# Properties predicted by machine learning for known or invented materials (not first-principles results)

At the ML-r2SCAN level, SrHfTeO6 [P312] (remark: without LO-TO splitting) shows a highest-frequency Γ mode without LO–TO splitting of 688 1/cm. At the ML-r2SCAN level, hexagonal B2LiOs3 [P6222] shows a bulk resistivity at room temperature of 58 uOhm cm. At the ML-r2SCAN level, the (105) surface of SrCr2Al2 [I4/mmm] shows an E_surf of 1.11 J/m2. According to ML-HSE06 with spin–orbit coupling, Al0.4375Ga0.5625As/Al0.25Ga0.75As on GaAs0.875P0.125(001) (remark: this method failed a lab check) has a conduction band offset of Al0.25Ga0.75As with respect to Al0.4375Ga0.5625As of -0.16 eV. At the ML-r2SCAN with HSE06's shift level, La0.65W0.23Nb0.12O1.965 glass (remark: a learned potential made the glass; this method failed a lab check) shows a predicted Tauc optical gap of 4.43 eV. At the ML-r2SCAN+rVV10 with HSE06 band edges level, P-4m2 Si3Ge(112) [diamond structure (110)] on Pm-3m KHgF3(100) shows a valence band offset of Si3Ge with respect to KHgF3 of 1.66 eV. At the ML-r2SCAN+rVV10 level, ScPdMg [P-62c] shows a bulk modulus K of 89 GPa. At the ML-r2SCAN with HSE06's shift level, La0.5Ti0.19Ta0.16Si0.15O1.83 glass (remark: a learned potential made the glass; this method failed a lab check) shows a predicted Tauc optical gap of 4.73 eV. According to ML-r2SCAN, Li2Ca4IrRhO12 [Cmc21] has an enthalpy of formation of -2.00 eV per atom. According to ML-r2SCAN+rVV10, cubic NdS(100)/rhombohedral CrCl3(0001) (remark: this method failed a lab check) has a work of interfacial separation of 1.14 J/m2. At the ML-r2SCAN level, monoclinic Mo2V2W3 [C2/m] shows a predicted VBM–CBM gap of 0.00 eV. At the ML-r2SCAN with HSE06 band edges level, the S_P defect in rhombohedral Ga4HgP4S [R3m] (growth conditions most conducive to defect formation) (remark: further charges may be stable) shows a formation energy with the Fermi level at midgap of 0.57 eV.